ML-r2SCAN+D3 gives amorphous Sb15Ge11As7Se67 (remark: a learned potential made the glass) a predicted gap without tail states of 1.60 eV.
ML-r2SCAN+D3 gives amorphous Se44Te56 (remark: a learned potential made the glass) a predicted gap without tail states of 0.97 eV.
ML-DFT-r2SCAN gives glassy Si<sub>20.8</sub>Y<sub>8.2</sub>Al<sub>6.8</sub>O<sub>64.2</sub> (remark: a learned potential made the glass) a predicted gap with tail states of 4.68 eV.
ML-DFT-HSE06 gives glassy Al<sub>17</sub>Si<sub>15.2</sub>Y<sub>4.8</sub>O<sub>63</sub> (remark: a learned potential made the glass) a predicted gap with tail states of 5.64 eV.
ML-DFT-HSE06 predicts that glassy Al<sub>16.4</sub>Sc<sub>14.4</sub>La<sub>9.2</sub>O<sub>60</sub> (remark: a learned potential made the glass) has a predicted gap with tail states of 5.24 eV.
ML-r2SCAN+D3 predicts that glassy GeSiSbSe (atomic ratio Ge:Si:Sb:Se = 28:14:9:49) (remark: a learned potential made the glass) has a predicted gap without tail states of 1.49 eV.
ML-r2SCAN+D3 predicts that amorphous Ge22As6Sb72 (remark: a learned potential made the glass) has a predicted gap without tail states of 1.04 eV.
ML-DFT-HSE06 gives glassy Al<sub>28.7</sub>Si<sub>6.2</sub>La<sub>3.9</sub>O<sub>61.2</sub> (remark: a learned potential made the glass) a predicted gap with tail states of 5.43 eV.
ML-DFT-r2SCAN predicts that glassy Si<sub>19.1</sub>Al<sub>13.8</sub>Y<sub>7.7</sub>O<sub>36.8</sub>N<sub>22.5</sub> (remark: a learned potential made the glass) has a predicted gap with tail states of 3.43 eV.
ML-DFT-r2SCAN gives amorphous Ge51Al33Sr16 oxide (remark: a learned potential made the glass) a predicted gap with tail states of 3.74 eV.
ML-r2SCAN+D3 gives glassy GeTeSe (atomic ratio Ge:Te:Se = 26:38:36) (remark: a learned potential made the glass) a predicted gap without tail states of 1.21 eV.
ML-DFT-r2SCAN predicts that glassy Al<sub>19.8</sub>Mg<sub>16.5</sub>Ta<sub>5</sub>O<sub>58.7</sub> (remark: a learned potential made the glass) has a predicted gap with tail states of 4.00 eV.
ML-r2SCAN+D3 predicts that glassy AsTe (atomic ratio As:Te = 59:41) (remark: a learned potential made the glass) has a predicted gap without tail states of 1.05 eV.
ML-DFT-r2SCAN gives amorphous Si70Ta30 oxynitride with 36% N (remark: a learned potential made the glass) a predicted gap with tail states of 2.37 eV.
ML-DFT-HSE06 gives glassy GaGeSiSeS (atomic ratio Ga:Ge:Si:Se:S = 6:41:11:5:37) (remark: a learned potential made the glass) a predicted gap without tail states of 1.92 eV.
ML-DFT-HSE06 predicts that glassy SnSbTeSe (atomic ratio Sn:Sb:Te:Se = 24:9:50:17) (remark: a learned potential made the glass) has a predicted gap without tail states of 1.24 eV.
ML-DFT-HSE06 predicts that glassy AsSbTeS (atomic ratio As:Sb:Te:S = 18:24:52:6) (remark: a learned potential made the glass) has a predicted gap without tail states of 1.30 eV.
ML-DFT-HSE06 predicts that glassy Ge<sub>18.3</sub>Mg<sub>17.1</sub>Al<sub>4.4</sub>O<sub>60.2</sub> (remark: a learned potential made the glass) has a predicted gap with tail states of 4.61 eV.
ML-r2SCAN+D3 gives amorphous Ge9Te16As9Se66 (remark: a learned potential made the glass) a predicted gap without tail states of 1.47 eV.
ML-DFT-HSE06 gives glassy AsTeSe (atomic ratio As:Te:Se = 11:26:63) (remark: a learned potential made the glass) a predicted gap without tail states of 1.65 eV.
ML-DFT-r2SCAN predicts that glassy Si<sub>32</sub>Ta<sub>3.6</sub>O<sub>47.7</sub>N<sub>16.8</sub> (remark: a learned potential made the glass) has a predicted gap with tail states of 2.60 eV.
ML-r2SCAN+D3 predicts that amorphous Ge19Se53S28 (remark: a learned potential made the glass) has a predicted gap without tail states of 1.96 eV.
ML-DFT-HSE06 predicts that glassy B<sub>31.6</sub>Al<sub>7.8</sub>Sc<sub>1.6</sub>O<sub>53.6</sub>N<sub>5.3</sub> (remark: a learned potential made the glass) has a predicted gap with tail states of 4.98 eV.
ML-DFT-r2SCAN predicts that amorphous Mg41Si30Al21Ti8 oxide (remark: a learned potential made the glass) has a predicted gap with tail states of 3.49 eV.
ML-DFT-HSE06 predicts that glassy GeSiSe (atomic ratio Ge:Si:Se = 32:14:54) (remark: a learned potential made the glass) has a predicted gap without tail states of 2.11 eV.
ML-DFT-HSE06 predicts that glassy Si<sub>21.1</sub>Sc<sub>14.7</sub>O<sub>64.2</sub> (remark: a learned potential made the glass) has a predicted gap with tail states of 5.59 eV.
ML-DFT-HSE06 predicts that glassy Si<sub>17.3</sub>Ta<sub>11.2</sub>Y<sub>3.5</sub>O<sub>67.9</sub> (remark: a learned potential made the glass) has a predicted gap with tail states of 5.12 eV.
ML-DFT-HSE06 predicts that glassy TaSbSe (atomic ratio Ta:Sb:Se = 5:16:79) (remark: a learned potential made the glass) has a predicted gap without tail states of 1.60 eV.
ML-DFT-r2SCAN predicts that amorphous As88Ta12 oxide (remark: a learned potential made the glass) has a predicted gap with tail states of 3.29 eV.
ML-DFT-r2SCAN predicts that amorphous Si69Mg31 oxynitride with 16% N (remark: a learned potential made the glass) has a predicted gap with tail states of 3.66 eV.
ML-r2SCAN+D3 predicts that glassy AlGeTeS (atomic ratio Al:Ge:Te:S = 8:33:16:43) (remark: a learned potential made the glass) has a predicted gap without tail states of 1.59 eV.
ML-DFT-HSE06 predicts that glassy GaGeTeSe (atomic ratio Ga:Ge:Te:Se = 14:26:24:36) (remark: a learned potential made the glass) has a predicted gap without tail states of 1.73 eV.